The numbers that follow are not calculations or measurements: all are machine-learned estimates of what the specified method would give. Some random noise has been added.

The ML-HSE06 value of the binding energy (positive means attraction) for neutral pair from neutral constituents for a substitutional Se impurity adjacent to a Ni interstitial ($\mathrm{Se_{Si}}$–$\mathrm{Ni_{i}}$) in diamond cubic Si is 1.0 eV.
For Fe on Si's site next to interstitial Hf in diamond cubic Si (Fd-3m), we find the ML-HSE06 binding energy (positive if they attract) (between neutral defects) to be 2.33 eV.
ML-HSE06 predicts the association energy for neutral pair from neutral constituents (positive means attraction) for In on Zn's site next to interstitial Cl in zinc-blende ZnSe (F-43m) to be 2.7 eV.
With exchange and correlation described by ML-r2SCAN, the minimum segregation energy (interface minus semiconductor interior, at the most favourable site) for Ge on the Si sublattice at the interface that Si(110) forms with Hf₄CuSi₄ (remark: an idealized interface) is 0.0 eV.
For reference, the ML-r2SCAN segregation energy (negative when the best interface site is more stable than a site inside the semiconductor) for Mg occupying one Si site located at the Si(110)/Hf₂Ga₃ boundary (remark: an idealized interface) is about -3.18 eV.
